# Properties predicted by machine learning for known or invented materials

We ran ML-hybrid DFT (HSE06) on Ga on Sr's site in Sr3Ga2P4 (C2/c) (remark: further charges may be stable) and found that its (0/-1) CTL above the VBM is 0.72 eV.
When P incorporated on the S sublattice (P_S) in YCuTeS (P2₁/c) is calculated with ML-r2SCAN with HSE06 band edges (remark: further charges may be stable), the (0/-1) CTL above the VBM is 0.00 eV.
We ran ML-hybrid DFT (HSE06) on Co incorporated on the Al sublattice (Co_Al) in Ba₃Al₂P₄ (C2/c) (remark: further charges may be stable) and found that its (0/-1) CTL above the VBM is 0.33 eV.
We ran ML-r2SCAN with HSE06 band edges on Ge on Ca's site in SrCaGe2O6 (C2/c) (remark: further charges may be stable) and found that its (0/-1) CTL above the VBM is 4.88 eV.
When Ca vacancy in Ca4NpN4 (C2/m) is calculated with ML-r2SCAN with HSE06 band edges (remark: further charges may be stable), the (0/-1) CTL above the VBM is 0.32 eV.
We ran ML-DD-RSH-CAM on Al on Sn's site in Pt2SnS6 (C2/m) (remark: further charges may be stable) and found that its (0/-1) CTL above the VBM is 0.27 eV.
When Si on Te's site in BaGaAlTe4 (P4/nbm) is calculated with ML-DD-RSH-CAM (remark: further charges may be stable), the (0/-1) CTL above the VBM is 1.48 eV.
We ran ML-DFT (r2SCAN) on Sc incorporated on the Mo sublattice (Sc_Mo) in MoSe₂ (P6₃/mmc) (remark: further charges may be stable) and found that its (0/-1) CTL above the VBM is 0.26 eV.
When F incorporated on the Se sublattice (F_Se) in Ge₄Se₉ (Pca2₁) is calculated with ML-DD-RSH-CAM (remark: further charges may be stable), the (0/-1) CTL above the VBM is 1.58 eV.
When F on Se's site in Zr(SeO3)2 (Pa-3) is calculated with ML-hybrid DFT (HSE06) (remark: further charges may be stable), the (0/-1) CTL above the VBM is 2.29 eV.
We ran ML-r2SCAN with HSE06 band edges on O vacancy in BaCa6O(PO4)4 (R-3m) (remark: further charges may be stable) and found that its (0/-1) CTL above the VBM is 6.05 eV.
We ran ML-r2SCAN+rVV10 with HSE06 band edges on Mg incorporated on the Ag sublattice (Mg_Ag) in K₅AgBi₂ (R3̄m) (remark: further charges may be stable) and found that its (0/-1) CTL above the VBM is 1.07 eV.